Estimated by a model fitted to DFT

{"compound": "bixbyite In2O3", "system": "S–H complex (S(O)–H(i))", "method": "surrogate HSE", "association energy (S(O)^4+ + H(i)^1+ ⇌ (S(O)-H(i))^5+, > 0 is attractive) [eV]": -1}
{"compound": "Si", "space_group": "Fd-3m", "system": "Cu migration by the interstitial mechanism, diamond-cubic, charge +2", "method": "ML-estimated r²SCAN", "migration barrier [eV]": 0.34}
{"compound": "beta-Ga2O3", "space_group": "C2/m", "system": "Nb on Ga's site next to interstitial C", "method": "ML-predicted HSE", "remark": "shallow levels aren't counted", "ε(4+/3+) − Ev [eV]": 1.74}
{"compound": "polar orthorhombic HfO2", "system": "interstitial Si diffusion, +2 charge state", "method": "ML-predicted r²SCAN", "migration barrier [eV]": 1.78}
{"compound": "wurtzite GaN", "space_group": "P63mc", "system": "Cu–Cu complex (Cu(i)–Cu(i))", "method": "ML-predicted HSE", "association energy (neutral pair from neutral constituents, > 0 is attractive) [eV]": 1.43}
{"compound": "m-ZrO2", "system": "Li–Ti complex (LiZr–TiZr)", "method": "ML-estimated HSE", "association energy (Li(Zr)^0 + Ti(Zr)^0 ⇌ (Li(Zr)-Ti(Zr))^0, > 0 is attractive) [eV]": 0.34}
{"compound": "ordered Hf0.5Zr0.5O2", "space_group": "Pc", "system": "B–La complex (BZr–LaHf), ordered alloy structure", "method": "ML-predicted HSE", "association energy (neutral pair from neutral constituents, > 0 is attractive) [eV]": 1.68}
{"compound": "low quartz (SiO2)", "system": "S–Sr complex (SO–SrSi)", "method": "ML-predicted HSE", "association energy (S(O)^1+ + Sr(Si)^0 ⇌ (S(O)-Sr(Si))^1+, > 0 is attractive) [eV]": 4.74}
{"compound": "zircon-type HfSiO4", "system": "interstitial As diffusion, +1 charge state", "method": "ML-estimated HSE", "migration barrier [eV]": 0.68}
{"compound": "alpha-Al2O3", "space_group": "R-3c", "system": "In–P complex (InAl–PO)", "method": "ML-estimated HSE", "remark": "shallow levels aren't counted", "ε(1-/3-) − Ev [eV]": 7.92}
{"compound": "tetragonal SrTiO3", "system": "C–Ga complex (CSr–GaO)", "method": "ML-predicted HSE", "remark": "shallow levels aren't counted", "ε(0/1-) − Ev [eV]": 2.56}
{"compound": "anatase TiO2", "space_group": "I41/amd", "system": "Be–La complex (BeTi–LaTi)", "method": "ML-predicted HSE", "association energy (EF at midgap, > 0 is attractive) [eV]": 0.3}